# Properties predicted by machine learning for possibly hypothetical materials (not simulated directly)

Task: estimate the ML-DFT (r2SCAN) result for monoclinic manganese iridium oxide (Mn3IrO8) (space group P2/m, No. 10).
Answer: estimated E_gap 0.00 eV

Q: What does ML-r2SCAN with HSE06's shift give for amorphous Se54Si6Te40 (remark: a learned potential made the glass; this method failed a lab check)?
A: The estimated band gap energy by the Tauc method is 0.83 eV.

Task: estimate the ML-DFT (r2SCAN) result for a film of iron monoantimonide on a-HfO2 (remark: a learned potential made the glass; this method failed a lab check).
Answer: effective work function 4.65 eV

Q: What does ML-DFT (r2SCAN) give for the (100) surface plane of monoclinic barium indium tin phosphide (Ba2In2Sn2P) (space group C2/m, No. 12)?
A: The work function Φ is 3.41 eV.

Task: estimate the ML-HSE06 + spin-orbit coupling result for the gallium arsenide/Cd0.5625Mg0.4375S0.25Se0.75 heterojunction, strained to InP (001) (remark: this method failed a lab check).
Answer: valence-band edge of GaAs above that of Cd0.5625Mg0.4375S0.25Se0.75 1.41 eV

Task: estimate the ML-r2SCAN on a learned potential's paths result for S_i diffusion in trigonal As4Se3S3 (space group P31m, No. 157) (path: the easiest).
Answer: migration barrier Em 0.49 eV

Task: estimate the ML-r2SCAN+rVV10 result for neutral V_Se in orthorhombic cesium lithium lanthanum selenide (CsLiLa2Se4) (space group Cmcm, No. 63) (Se-rich).
Answer: E_form 4.56 eV

Q: What does ML-r2SCAN+D3 give for amorphous As23Ge43Se34 (remark: a learned potential made the glass)?
A: The estimated Eg (without band tails) is 1.30 eV.